ML-HSE06 gives Ac6 Ga2 S23 Si6 [P6<sub>3</sub>/mmc, No. 194] an estimated E<sub>gap</sub> of 2.79 eV.

ML-r²SCAN gives a Mo<sub>3</sub>Ga contact to GaSb (110) an interfacial energy of 1.42 J m⁻².

ML-HSE06 + SOC gives InAlAs (43.75% In)/AlAs, strained to GaAs (110) (remark: this method failed a lab check) a conduction-band edge of AlAs above that of In<sub>0.4375</sub>Al<sub>0.5625</sub>As of 0.03 eV.

ML-r²SCAN gives amorphous Zr70Si27Hf3 oxide (remark: a learned potential made the glass) an ε(0) of 16.6.

ML-r2SCAN+rVV10 on a learned potential's paths predicts that tellurium diffusion via vacancies in RhTe<sub>2</sub> (rhodium ditelluride) [P-3m1, No. 164] (path: the easiest) has an E<sub>mig</sub> of 1.08 eV.

ML-r2SCAN+rVV10 gives Br41 Hg7 K9 Sn7 Ta1 [P-1, No. 2] a hole effective mass m<sub>h</sub>* of 5.6 mₑ.

ML-r2SCAN+rVV10 gives monolayer PtSe2 on Sb(0001) an unrelaxed separation energy per unit area of 0.27 J m⁻².

ML-r²SCAN gives Ni12 P7 Tm2 [P-6, No. 174] an unscreened plasma frequency of 1.94 eV.